A fitted model's guesses for possibly hypothetical materials (not first-principles results):

When HfLi2As2 [P-3m1, no. 164] is calculated with ML-r²SCAN+rVV10, the cohesive energy per atom is 4.1 eV atom⁻¹.